At the ML-HSE06 + spin-orbit coupling level, the In0.3125Ga0.6875As0.9375P0.0625/Al0.8125Ga0.1875As0.8125Sb0.1875 heterojunction, coherently strained to (001)-oriented InP (remark: this method failed a lab check) shows a ΔEc (Al0.8125Ga0.1875As0.8125Sb0.1875 relative to In0.3125Ga0.6875As0.9375P0.0625) of 0.69 eV.

At the ML-DFT (r2SCAN) level, the ScCu8In3(11-20) surface in R3m, rhombohedral shows an electron work function of 4.33 eV.

At the ML-r2SCAN+rVV10 level, YbAgPt in P63mc shows a formation energy per atom of -0.71 eV per atom.

At the ML-r2SCAN with HSE06 band edges level, MgLa deposited on Cd2SeTe(001) (remark: this method failed a lab check) shows a barrier height ΦBn of -0.36 eV.

According to ML-r2SCAN+rVV10 with HSE06 band edges, the Mo(110)/In2O3(01−12) (corundum structure) interface has a barrier height ΦBn of -0.64 eV.

According to ML-DFT (r2SCAN), Rb4YSc3S8 in R-3m has an optical dielectric constant calculated with r2SCAN of 5.02.

At the ML-r2SCAN, from the Fermi surface level, LaRhPd2Ga4 in R-3m, rhombohedral shows a mean plasma energy ħω_p of 4.50 eV.

According to ML-hybrid DFT (HSE06), SrAu2SiS4 in I222, orthorhombic has an estimated bandgap energy of 1.71 eV.

According to an ML model of a dielectric-dependent hybrid + spin-orbit coupling, the AgTa0.25Nb0.75O3/KTa0.25Nb0.75O3 heterojunction, coherently strained to (001)-oriented La0.5Y0.5Al0.25Sc0.75O3 (remark: this method failed a lab check) has a ΔEv (AgTa0.25Nb0.75O3 relative to KTa0.25Nb0.75O3) of 0.71 eV.

According to ML-r2SCAN+rVV10 with HSE06 band edges, the orthorhombic BiNbO4(100)/cubic Si(110) heterointerface, lattice match 4 has a ΔEv (BiNbO4 relative to Si) of -2.80 eV.

At the ML-r2SCAN+rVV10 with HSE06 band edges level, the trigonal La2O3(0001)/rhombohedral KTbS2(0001) heterointerface (remark: 4f levels left out) shows a ΔEv (La2O3 relative to KTbS2) of -3.25 eV.

At the ML-HSE06 + spin-orbit coupling level, the GaSb/CdS0.8125Se0.1875 heterojunction, coherently strained to (001)-oriented GaAs0.125Sb0.875 (remark: this method failed a lab check) shows a ΔEv (GaSb relative to CdS0.8125Se0.1875) of 1.78 eV.